compound  symmetry  method  magnetic moment [μB per atom]
tetragonal BeP$_{4}$Sn  #76  ML-r2SCAN  0.000
monoclinic MoSn$_{4}$Ti$_{2}$  #12  ML-r2SCAN  0.000
Bi25BO40  P23  ML-r2SCAN  0.000
rhombohedral BO  #146  ML-HSE06+D3  0.000
cubic AlGdO$_{6}$SnSr  #216  ML-HSE06  0.008
tetragonal AgAsCaF$_{13}$Ni$_{3}$  #82  ML-r²SCAN+U  0.072
triclinic Mo$_{2}$NaZn$_{4}$  #2  ML-HSE06  0.000
Ba3Sb2O8  R-3m  ML-HSE06  0.000
tetragonal CoYZn$_{4}$  #87  ML-r2SCAN  0.000
MgCo(SO4)2  P21/c  ML-r²SCAN+U  0.001
tetragonal AgAl$_{3}$Nb$_{2}$Rh$_{3}$Se$_{10}$  #140  ML-r2SCAN  0.001
monoclinic Ac$_{4}$S$_{3}$Y  #12  ML-r2SCAN  0.001
rhombohedral AsBiSe$_{3}$  #160  ML-rev-vdW-DF2  0.000
orthorhombic Al$_{2}$Ti$_{3}$Zn$_{3}$  #47  ML-r2SCAN  0.001
hexagonal Hf$_{2}$La$_{3}$Ru  #194  ML-r²SCAN+rVV10  0.001
orthorhombic GaH$_{3}$Pt$_{3}$  #63  ML-r2SCAN  0.000